Predictions of a model fitted to DFT for possibly hypothetical materials (not first-principles results):

Q: What does ML-r2SCAN with HSE06 band edges give for Hf in contact with F-terminated diamond(100) (remark: this method failed a lab check)?
A: The electron injection barrier is 0.68 eV.

Q: What does ML-r²SCAN give for non-crystalline SiAlSrON (22.6 at.% Si, 10.3 at.% Al, 6.7 at.% Sr, 46.5 at.% O and 13.9 at.% N) (remark: a learned potential made the glass)?
A: The formation energy is -2.59 eV atom⁻¹.

Task: estimate the ML model of a dielectric-dependent hybrid+SOC result for PbTiO3/PbTi0.75Ge0.25O3 on BiAlO3(001) (remark: this method failed a lab check).
Answer: valence-band offset (PbTiO3 minus PbTi0.75Ge0.25O3) 0.02 eV

Q: What does ML-r²SCAN give for ScCoPdAl intermetallic (No. 216)?
A: The formation energy per atom is -0.71 eV atom⁻¹.

Task: estimate the ML-HSE06 result for Mg12CdZn2TcS16 (No. 2).
Answer: estimated bandgap 1.87 eV

Task: estimate the ML-r2SCAN+U result for Pr2CoTiO6 (praseodymium cobalt titanium oxide) (No. 14).
Answer: CBM effective mass 5.8 m_0

Task: estimate the ML-r²SCAN result for SnCoOS (No. 186).
Answer: ωp 3.12 eV

Q: What does ML-r2SCAN, quasi-harmonic to first order give for SrBeGe (strontium beryllium germanide) (No. 194)?
A: The mean linear thermal expansion coefficient at 300 K from r2SCAN is 12.3 ppm/K.

Q: What does ML-HSE06 give for MgReCo3 intermetallic (No. 67)?
A: The estimated bandgap is 0.00 eV.

Task: estimate the ML-r²SCAN result for ordered Mg0.25Zn0.75Te0.25S0.75 (No. 160).
Answer: mh 0.62 m_0

Task: estimate the ML-RPBE result for the (110) facet of Ni2AgV intermetallic (No. 225).
Answer: CH3 adsorption energy (RPBE) 0.56 eV

Task: estimate the ML-r²SCAN result for Al2Ag6RuRhF18 (No. 12).
Answer: static relative permittivity 7.5

Task: estimate the ML-r²SCAN result for Ga4CuSiB (No. 215).
Answer: direction-averaged coefficient of linear thermal expansion (CLTE) at 300 K 13.0 ppm/K

Task: estimate the ML-r2SCAN+rVV10 result for Au2SiTe3 (No. 156).
Answer: B0 49.7 GPa

Q: What does ML-r²SCAN give for TiGeRuO6 (No. 2)?
A: The estimated bandgap is 0.32 eV.

Task: estimate the ML-r2SCAN+rVV10 result for the (010) surface of Sr3Ag4Sb4 (Immm).
Answer: workfunction 3.86 eV

Task: estimate the ML-r2SCAN+U result for BeAlMoO4 (beryllium aluminum molybdenum oxide) (No. 62).
Answer: B0 217 GPa

Q: What does ML-r2SCAN+rVV10 give for non-crystalline silicon aluminum hafnium oxide (Si0.53Al0.33Hf0.14O1.835) (remark: a learned potential made the glass)?
A: The Young's modulus of elasticity is 88 GPa.

Task: estimate the ML-r2SCAN+rVV10 result for the dilute limit of Ru doping in nickel (Ni) (No. 166).
Answer: enthalpy of solution from the pure element 0.59 eV

Q: What does ML-r2SCAN+rVV10 give for non-crystalline aluminum silicon lanthanum oxide (Al0.7Si0.24La0.06O1.62) (remark: a learned potential made the glass)?
A: The Young's modulus of elasticity is 119 GPa.

Task: estimate the ML-r2SCAN+rVV10 with HSE06 band edges result for Fe(110)/ZnF2(110).
Answer: electron injection barrier 1.65 eV

Task: estimate the ML-DD-r2SCANH with spin-orbit coupling result for CaMgTcAgO6 (P-1).
Answer: estimated bandgap 1.74 eV

Task: estimate the ML-r²SCAN result for SiO2/HfO2 (amorphous, oxide dipole layer with Pm/Bi = 50/50) (remark: a learned potential made the glass; this method failed a lab check; the HfO2 is largely crystalline).
Answer: Vth change -0.648 V

Task: estimate the ML-r2SCAN+rVV10 with HSE06 band edges result for P63/mmc TiSe(10-10) on P42/mbc SeO2(100) (remark: this method failed a lab check).
Answer: electron injection barrier 1.64 eV